ML-r²SCAN predicts that the Mn-Co-Ni-Sn compound Mn7Co5Ni6Sn2 in Pmmm, #47 has a magnetization of 1.792 T.